Estimates, from a fitted model

# ML-estimated incompressibility [GPa]; ML-estimated melting point T_m [K]; ML-estimated Debye θ [K]; ML-estimated volume per atom [Å³]
Ta2GaSe = 129 1800 275 17.8
TlSe2 = 24.6 680 137 28
CsCSe0.06S0.94N = 12.9 530 131 26
FeTe0.9108S0.0092 = 34.1 1200 192 21
Ca2FeReSe6 = 53 1300 220 23
Li0.69Na0.31AlSi2O6 = 136 1600 776 10.0
CrCd = 83 1300 272 17.5
Sr2Se = 33.7 1700 210 36